## MnPtGaO₆ [P3̄1c]
ML-r²SCAN+U results
elastic constant (C33): 244 GPa

## Ti₄InNiAs₂ [Pm]
ML-r2SCAN results
elastic constant (C33): 197 GPa